- (311) Mn9Zn7Sb8 surface [#225]: ML-RPBE ΔE_H (RPBE) -0.30 eV
- (210) ordered AlAs0.25P0.75 surface [#215]: an ML model of the study of adsorption in HSE06 (starting from r2SCAN's structures) HSE06 ΔE_ads(H) 0.00 eV